Approximate values from a learned model for real and hypothetical materials:

formula & functional & Schottky barrier height for electrons [eV] \\
\hline
Fe(110)/Mg$_{2}$SiO$_{4}$(100) interface & ML-r2SCAN+rVV10 with HSE06 band edges & 3.05 \\
Cu3Au(111) on NaF(110) (rock salt structure) & ML-r2SCAN+rVV10 with HSE06 band edges & 3.74 \\
Ni(001)/CaTiO$_{3}$(100) interface & ML-r2SCAN+rVV10 with HSE06 band edges & 0.25 \\
Cu(111)/PbO(001) interface & ML-r2SCAN+rVV10 with HSE06 band edges & 0.68 \\
CuZn(110)/MgWO$_{4}$(010) interface & ML-r2SCAN+rVV10 with HSE06 band edges & 0.96 \\
Ag(001)/ZnTiO$_{3}$(0001) interface & ML-r2SCAN+rVV10 with HSE06 band edges & 2.00 \\
Au(111)/LaInO$_{3}$(010) interface & ML-r2SCAN+rVV10 with HSE06 band edges & 2.62 \\
Ta(110)/BaSO$_{4}$(100) interface & ML-r2SCAN+rVV10 with HSE06 band edges & 2.74 \\
Rh(111)/BaO(001) interface & ML-r2SCAN+rVV10 with HSE06 band edges & 1.74 \\
Au(111)/ZnF$_{2}$(110) interface & ML-r2SCAN+rVV10 with HSE06 band edges & 1.50 \\
Rh(001)/MgAl$_{2}$O$_{4}$(001) interface & ML-r2SCAN+rVV10 with HSE06 band edges & 3.58 \\
Cd(0001) on SiO2(100) (rutile structure) & ML-r2SCAN+rVV10 with HSE06 band edges & 1.68 \\
AgMg(110)/YF$_{3}$(010) interface & ML-r2SCAN+rVV10 with HSE06 band edges & 2.83 \\
Au(111) on MgF2(100) (rutile structure) & ML-r2SCAN+rVV10 with HSE06 band edges & 3.25 \\
Al$_{3}$Sc(111)/bixbyite-type In$_{2}$O$_{3}$(110) interface & ML-r2SCAN+rVV10 with HSE06 band edges & -0.51 \\
Co(0001)/LiF(001) interface & ML-r2SCAN+rVV10 with HSE06 band edges & 6.43 \\